{"formula": "BeSi2O5", "sg": "P2/c", "xc": "ML-HSE", "high-frequency relative permittivity": 2.31}
{"formula": "CuYCaTeSe2", "sg": "Cmcm", "case": "substitutional Ga impurity at the Ca site, in the growth that favours it most", "xc": "ML-r²SCAN+rVV10 with HSE06 band edges", "remark": "further charges may be stable", "midgap formation energy [eV]": 1.17}
{"formula": "52.7Li2O-47.3TiO2 glass (mol%)", "xc": "ML-r²SCAN with HSE06's shift", "remark": "a learned potential made the glass; this method failed a lab check", "predicted band gap energy by the Tauc method [eV]": 4.46}
{"formula": "CdK2GeS4", "sg": "Pmn2_1", "xc": "ML-r²SCAN", "isotropic average of the lattice thermal conductivity tensor at room temperature without isotopic disorder (phonon Boltzmann equation, r2SCAN meta-GGA) [W m⁻¹ K⁻¹]": 0.88}
{"formula": "Zn2Pt2Ba3As4", "sg": "C2/m", "case": "neutral vacant Ba site, Ba-rich", "xc": "ML-r²SCAN", "ΔEf [eV]": 4.09}
{"formula": "Ca0.5Pb0.5Zr0.75Sn0.25O3/PbHf0.5Ti0.5O3 on BaZrO3(001)", "xc": "an ML model of a dielectric-dependent hybrid + SOC", "remark": "this method failed a lab check", "valence-band edge of the first layer above that of the second layer [eV]": -0.06}
{"formula": "PaBa2Rb3S6", "sg": "C2/m", "xc": "ML-HSE", "predicted band gap [eV]": 3.41}
{"formula": "NbON", "sg": "Pmma", "case": "O migration by the vacancy mechanism, charge: -2, path: the easiest", "xc": "ML-HSE06 on a learned potential's paths", "Em [eV]": 0.97}
{"formula": "C8H10P14O4", "sg": "P-1", "xc": "ML-HSE", "predicted band gap [eV]": 3.65}
{"formula": "Co9YLa2", "sg": "R-3m", "xc": "ML-r²SCAN", "plasma energy [eV]": 2.68}
{"formula": "Na6Sb4O10·4H2O", "sg": "P-1", "xc": "ML-r²SCAN", "formation enthalpy [eV atom⁻¹]": -1.45}
{"formula": "Ag2F(10-10) (P-3m1)/CdO(100) (Fm-3m)", "xc": "ML-r²SCAN+rVV10 with HSE06 band edges", "remark": "this method failed a lab check", "n-type Schottky barrier height [eV]": -0.58}
{"formula": "ReCs2I2Cl4", "sg": "P-1", "xc": "ML-HSE", "predicted band gap [eV]": 2.59}
{"formula": "InLuN2", "sg": "R-3m", "xc": "ML-r²SCAN+rVV10", "bulk elastic modulus [GPa]": 190}
{"formula": "WB2 on diamond(110)", "xc": "ML-r²SCAN with HSE06 band edges", "remark": "this method failed a lab check", "n-type Schottky barrier height [eV]": 4.46}
{"formula": "Y3Ir2PtZn3", "sg": "P-6m2", "xc": "ML-r²SCAN", "predicted band gap [eV]": 0.00}
{"formula": "BAl3P4", "sg": "P-43m", "case": "Al_i migration, ion charge: 3, path: the easiest", "xc": "ML-HSE06 on a learned potential's paths", "Em [eV]": 1.27}
{"formula": "La2CuTa3", "sg": "P1", "case": "(001) surface", "xc": "ML-r²SCAN", "E_surf [J m⁻²]": 0.80}
{"formula": "PrRbSe4", "sg": "P1", "xc": "ML-r²SCAN", "modulus of rigidity (G) [GPa]": 13.7}
{"formula": "bcc tungsten", "case": "dilute Ti impurity", "xc": "ML-r²SCAN", "enthalpy of solution from the pure element [eV]": -0.75}
{"formula": "GaSnBr3", "sg": "P-3m1", "xc": "ML-r²SCAN+rVV10", "modulus of rigidity (G) [GPa]": 6.0}
{"formula": "Ba4Si21Ni12Ir24Rh2", "sg": "P-3", "xc": "ML-r²SCAN", "bulk elastic modulus [GPa]": 149}
{"formula": "Fe(110) in contact with Ta2O5(111)", "xc": "ML-r²SCAN+rVV10 with HSE06 band edges", "n-type Schottky barrier height [eV]": 0.91}
{"formula": "Li2SeS", "sg": "Fmmm", "xc": "ML-r²SCAN", "clamped-ion permittivity ε∞ computed with the r2SCAN functional": 5.28}